* In2O6PbSn (space group R-3): an ML model of an optimally tuned hybrid with spin-orbit coupling predicted E_gap 3.32 eV